a-SiO₂/(Ce,Ga)O_x/a-HfO₂ (Ce:Ga = 50:50 in the interlayer)
functional: ML-r²SCAN
remark: a learned potential made the glass; this method failed a lab check; the HfO2 is largely crystalline
V_t shift: -0.279 V

a-SiO₂/(Sc,Nb)O_x/a-HfO₂ (Sc:Nb = 75:25 in the interlayer)
functional: ML-r²SCAN
remark: a learned potential made the glass; this method failed a lab check; the HfO2 is largely crystalline
V_t shift: -0.095 V

amorphous SiO2/HfO2 with an oxide layer of 50% Ba and 50% Mo
functional: ML-r²SCAN
remark: a learned potential made the glass; this method failed a lab check; the HfO2 is largely crystalline
V_t shift: -0.851 V

amorphous SiO2/HfO2 with an oxide layer of 75% U and 25% Pm
functional: ML-r²SCAN
remark: a learned potential made the glass; this method failed a lab check; the HfO2 is largely crystalline
V_t shift: -0.233 V

a-SiO₂/(Cs,Be)O_x/a-HfO₂ (Cs:Be = 75:25 in the interlayer)
functional: ML-r²SCAN
remark: a learned potential made the glass; this method failed a lab check; the HfO2 is largely crystalline
V_t shift: -1.914 V

a-SiO₂/(Po,Ag)O_x/a-HfO₂ (Po:Ag = 75:25 in the interlayer)
functional: ML-r²SCAN
remark: a learned potential made the glass; this method failed a lab check; the HfO2 is largely crystalline
V_t shift: -0.879 V

amorphous SiO2/HfO2 with an oxide layer of 75% B and 25% Po
functional: ML-r²SCAN
remark: a learned potential made the glass; this method failed a lab check; the HfO2 is largely crystalline
V_t shift: -0.756 V

a-SiO₂/(Ra,W)O_x/a-HfO₂ (Ra:W = 75:25 in the interlayer)
functional: ML-r²SCAN
remark: a learned potential made the glass; this method failed a lab check; the HfO2 is largely crystalline
V_t shift: -1.007 V